compound & symmetry & system & method & remark & result \\
\hline
Y2PdAgGa4 & I-43m & - & ML-r2SCAN & - & estimated E$_g$ 0.00 eV \\
K$_2$O(110) on an Y$_2$MoO$_6$(010) substrate & - & - & ML-r2SCAN+rVV10 with HSE06 band edges & - & valence-band offset (film minus the substrate) 1.61 eV \\
AuBrF$_8$Pb & P$\bar{1}$, no. 2 & - & ML-r2SCAN & without LO-TO splitting & highest Γ-point phonon frequency 621 cm⁻¹ \\
crystalline AgW on top of a-HfSiO$_4$, with 2 O/nm² at the interface & - & - & ML-r2SCAN & a learned potential made the glass & unrelaxed work of separation 1.23 J/m^2 \\
NdTe$_2$ & P2$_1$/c, no. 14 & - & ML-r2SCAN & without LO-TO splitting & highest Γ-point phonon frequency 157 cm⁻¹ \\
amorphous SiO$_2$–HfO$_2$ dielectric stack whose aluminum oxide interlayer contains 3.6×10¹⁴ cations per square centimetre & - & - & ML-r2SCAN & a learned potential made the glass; this method failed a lab check; the HfO2 is largely crystalline & ΔV$_{th}$ 0.200 V \\
HgO$_3$Pb & R$\bar{3}$, no. 148 & - & ML-r2SCAN & - & estimated E$_g$ 0.00 eV \\
La₄Rh₄Pa & P4₂/nmc, tetragonal & neutral La vacancy (V_La), lanthanum-rich environment & ML-r2SCAN & - & E$_{form}$ 2.28 eV \\
amorphous Ge64Sb16S20 & - & - & ML-r2SCAN with HSE06's shift & a learned potential made the glass; this method failed a lab check & estimated optical gap E$_{opt}$ from Tauc extrapolation 0.34 eV \\
Al(111)/YVO$_4$(110) interface & - & - & ML-r2SCAN+rVV10 with HSE06 band edges & - & E$_c$ − E$_F$ at the interface 0.27 eV \\
Ca2MgTeO6 & C2/m & Mg on Te's site & ML-r2SCAN with HSE06 band edges & further charges may be stable & acceptor level (−1/0) above E$_v$ 1.35 eV \\
Ni4CaHf5O15 & I-42m & - & ML-r2SCAN & - & m$_h$* 3.8 m_0 \\